According to ML-DFT-r2SCAN, NbPd14Bi (space group P4/mmm) has a least unscreened plasma energy over polarisations of 3.09 eV.